Machine-learning estimates, not calculations

Nb₅B₆(010)/ThTe(110) stack; estimated r²SCAN+rVV10; work of separation 2.9 J/m^2
MnAl(001)/BaO₂(001) stack; estimated r²SCAN+rVV10 (remark: this method failed a lab check: work of separation); work of separation 4 J/m^2
AgMg(110) on ZnF2(110) (rutile structure); estimated r²SCAN+rVV10 (remark: this method failed a lab check: a work of adhesion's change between two substrates); work of separation 1 J/m^2
TiAl(101)/Ba₅Ta₄O₁₅(0001) stack; estimated r²SCAN+rVV10 (remark: this method failed a lab check: work of separation); work of separation 1.1 J/m^2
Ir(100)/hexagonal NbN(101̄1) stack; estimated r²SCAN+rVV10; work of separation 5 J/m^2
TaNi₃(001)/AuBr(001) stack; estimated r²SCAN+rVV10 (remark: this method failed a lab check: work of separation); work of separation 0.9 J/m^2
SrHg(100)/LaScO₃(001) stack; estimated r²SCAN+rVV10 (remark: this method failed a lab check: work of separation); work of separation 1 J/m^2
ZrH₂(101)/PtCoO₂(011̄2) stack; estimated r²SCAN+rVV10; work of separation 2.8 J/m^2
Pt₂Si(101)/AlAs(111)B stack; estimated r²SCAN+rVV10 (remark: this method failed a lab check: work of separation); work of separation 2.3 J/m^2
Li(110)/LiPb(011̄2) stack; estimated r²SCAN+rVV10; work of separation 1.3 J/m^2
P63mc MoN(10-11) on P3121 GeO2(10-10); estimated r²SCAN+rVV10 (remark: this method failed a lab check: work of separation); work of separation 3.1 J/m^2
Ti(0001)/TaSi₂(101̄1) (C40 type) interface; estimated r²SCAN+rVV10 (remark: this method has passed no lab check, and failed one on pairs that react); work of separation 4.3 J/m^2
Pm(0001)/ZrRu(110) stack; estimated r²SCAN+rVV10; work of separation 3.1 J/m^2
FePt(100)/Ag₂BaSnS₄(001) stack; estimated r²SCAN+rVV10 (remark: this method failed a lab check: work of separation); work of separation 2.1 J/m^2
Co₂MnAl(100)/Si(100) stack; estimated r²SCAN+rVV10 (remark: this method failed a lab check: work of separation); work of separation 4.3 J/m^2
Na(100)/TiIr₃(100) stack; estimated r²SCAN+rVV10; work of separation 1.9 J/m^2
P6/mmm YCo5(10-10) on Pm-3m LaMg(100); estimated r²SCAN+rVV10; work of separation 3.4 J/m^2
Sn(100)/Ca-terminated CaZrO₃(010) (orthorhombic perovskite type) interface; estimated r²SCAN+rVV10 (remark: this method failed a lab check: a work of adhesion's change between two substrates); work of separation 0.7 J/m^2
RuO₂(110)/TaAs₂(201̄) stack; estimated r²SCAN+rVV10; work of separation 1.7 J/m^2
Ca₄Bi₂O(001)/Ag₂GeS₃(100) stack; estimated r²SCAN+rVV10; work of separation 1 J/m^2
CuZn(110)/Ca-terminated CaTiO₃(010) (orthorhombic perovskite type) interface; estimated r²SCAN+rVV10 (remark: this method failed a lab check: a work of adhesion's change between two substrates); work of separation 0.9 J/m^2
Sn(110)/Zn₂SnO₄(100) [spinel (110)] stack; estimated r²SCAN+rVV10 (remark: this method failed a lab check: work of separation); work of separation 1.5 J/m^2
C2/c Nb2O5(111) on I-42d SiO2(110); estimated r²SCAN+rVV10; work of separation 1.7 J/m^2
IrGe(011)/ScRh₃(100) stack; estimated r²SCAN+rVV10; work of separation 3.5 J/m^2